ML estimates for possibly hypothetical materials (not calculations):

ML-r2SCAN run on Ba2TiSiO6 (#225), (211) facet finished: ionization energy = 5.6 eV
ML-r2SCAN+U+rVV10 run on Y4PdO8 (Cmmm), (110) surface finished: ionization energy = 4.6 eV
ML-r2SCAN run on amorphous SiO2/HfO2 with a mixed-oxide dipole layer (75% Tc, 25% B) (remark: a learned potential made the glass; this method failed a lab check; the HfO2 is largely crystalline) finished: threshold shift = -0.22 V
ML-r2SCAN run on Ti3Ir2Ga (#123) finished: phonon-limited resistivity at 300 K = 38 μΩ cm
ML-r2SCAN+rVV10 run on amorphous In68Y19Sn13 oxide (remark: a learned potential made the glass) finished: formation energy = -2.1 eV/atom
ML-r2SCAN run on LaPd2PtSi (#107) finished: plasma frequency = 4.3 eV
ML-r2SCAN+rVV10 with HSE06 band edges run on Ama2 Sr2GeSe4(010) on P21/c SrBiO3(10-1) finished: valence offset (film less substrate) = -0.3 eV
ML-r2SCAN run on Cu8Ge2As (#71) finished: estimated band gap = 0.0 eV
ML-r2SCAN run on LiTa2 (C2/m) finished: energy of formation = 0.2 eV/atom
ML-HSE06 run on BaCaCuH4F (#40) finished: estimated band gap = 3.0 eV
ML-r2SCAN+rVV10 run on monolayer SnSe on Cu(110) finished: unrelaxed work of separation = 1.6 J/m²
ML-r2SCAN run on YRh(BSe3)2 (#148), temperature: 300 finished: mean lattice thermal conductivity with one isotope of each element at 300 K by the Boltzmann equation in r2SCAN = 4 W/(m K)
ML-r2SCAN run on Ga4GeSe4 (#82), neutral Se vacancy (V(Se)), in the selenium-rich limit finished: defect formation energy = 3.0 eV
ML-r2SCAN run on Y2Fe2Ni11Ir (#12) finished: bulk modulus = 171 GPa
ML-r2SCAN run on neodymium aluminate (#167) finished: static permittivity = 25
ML-r2SCAN run on LaCoAg4 (Pmma) finished: estimated band gap = 0.0 eV
ML-r2SCAN run on Cr5Si (I41/amd) finished: plasma frequency = 2.3 eV
ML-HSE06 run on Li6Zr3Sn2GeS12 (P-1) finished: estimated band gap = 1.4 eV
ML-r2SCAN+rVV10 with HSE06 band edges run on platinum silicide (101)/tetragonal germanium dioxide (100) contact, coincidence cell 2 (remark: this method failed a lab check) finished: electron barrier = 0.1 eV
ML-r2SCAN+rVV10 run on melt-quenched amorphous Hf0.88Si0.12O0.959N0.694 (remark: a learned potential made the glass) finished: formation energy = -2.8 eV/atom
ML-r2SCAN+rVV10 run on ZnF2 (Ibam), temperature: 300 finished: mean lattice thermal conductivity with one isotope of each element at 300 K by the Boltzmann equation in r2SCAN = 4 W/(m K)
ML-PBEsol run on Y5SiSb2 (#140), neutral Y vacancy (V(Y)), in the yttrium-rich limit finished: defect formation energy = 1.2 eV
ML-r2SCAN run on K2GeHf6O15 (Cc) finished: hole mass = 8 m_e
ML-r2SCAN with HSE06 band edges run on Zn2MnWN4 (#121), La atom occupying a Mn lattice site (La(Mn)) (remark: further charges may be stable) finished: transition level above valence band (+1/0) = 2.4 eV